Output of a DFT surrogate for materials that may not exist (not calculations):

ML-r²SCAN run on tetragonal Ga4SiSb2Te (I-42m) finished: static dielectric constant = 15.7
ML-r²SCAN run on monoclinic NbSr2N3 (C2/c) finished: static dielectric constant = 15.4
ML-r²SCAN run on orthorhombic PtRb2FrO4 (Immm) finished: static dielectric constant = 9.5
ML-r²SCAN run on Li2CdSiO4 (Pmn21) finished: static dielectric constant = 7.1
ML-r2SCAN and r2SCAN+rVV10 run on orthorhombic Sb2As4S3O21 (P212121) finished: static dielectric constant = 10.5
ML-r2SCAN+rVV10 and HSE06 run on monoclinic CuSi2O5 (C2/c) finished: static dielectric constant = 5.25
ML-r²SCAN run on tetragonal La6Ca4Sr2O15 (P42/ncm) finished: static dielectric constant = 24.7
ML-r²SCAN run on rhombohedral Ag24PrLa7Se24 (R3) finished: static dielectric constant = 17.7
ML-r²SCAN run on monoclinic ordered Rb1.5Na0.5ThO3 (C2/c) finished: static dielectric constant = 15.4
ML-r2SCAN and r2SCAN+rVV10 run on monoclinic ordered In0.5Ga0.5AgS2 (Pm) finished: static dielectric constant = 11.1
ML-r2SCAN and r2SCAN+rVV10 run on orthorhombic NbO2I (Pnma) finished: static dielectric constant = 16.5
ML-r²SCAN run on tetragonal AgAlBe2SeS3 (I4cm) finished: static dielectric constant = 8.0
ML-r2SCANh run on Rb3GdSi2Ge2O11 (Pnma) finished: static dielectric constant = 7.5
ML-r2SCAN and r2SCAN+rVV10 run on In4S3 (Pnnm) finished: static dielectric constant = 24.9
ML-PBE0 run on rhombohedral BiTmO3 (R3c) finished: static dielectric constant = 24.4
ML-r2SCANh run on trigonal B2P2O7F2 (P-3) finished: static dielectric constant = 4.26
ML-r²SCAN run on tetragonal Zr2Sm4Sr3O13 (I4/mmm) finished: static dielectric constant = 29.7
ML-r²SCAN run on orthorhombic Nb2AgLaO7 (Pmm2) finished: static dielectric constant = 84
ML-r2SCAN+rVV10 and PBEsol+U run on rhombohedral UAgBa3S6 (R-3c) finished: static dielectric constant = 15.8
ML-r²SCAN run on orthorhombic cadmium selenate (CdSeO4) (Pmn21) finished: static dielectric constant = 8.4
ML-r2SCAN+U and HSE06 run on monoclinic FeCuNaF6 (Cm) finished: static dielectric constant = 7.3
ML-r²SCAN run on K2As3P3O10 (C2/c) finished: static dielectric constant = 6.23
ML-r²SCAN run on LiGe2(AsO4)3 (R-3c) finished: static dielectric constant = 9.4
ML-r2SCANh run on Ba2SmNbO6 (Fm-3m) finished: static dielectric constant = 54.4
ML-HSEsol run on trigonal Au2CaLu2Se5 (P3m1) finished: static dielectric constant = 11.4
ML-PBEsol+U run on orthorhombic ZrMnTlF7 (Cmcm) finished: static dielectric constant = 16.0
ML-r²SCAN run on xenotime-type ErAsO4 finished: static dielectric constant = 9.4
ML-r²SCAN run on orthorhombic Ga4Sr3O9 (Cmm2) finished: static dielectric constant = 10.3
ML-r²SCAN run on LaP3O9·3H2O (P-6) finished: static dielectric constant = 6.46
ML-HSE06 run on tetragonal SnHgRb2S4 (I-42m) finished: static dielectric constant = 9.1
ML-r²SCAN run on Sr3Al8Ga4As12Se3 (Cmc21) finished: static dielectric constant = 14.0
ML-r2SCAN and r2SCAN+rVV10 run on monoclinic Ga4InCd2Ge2Sb7 (C2) finished: static dielectric constant = 19.6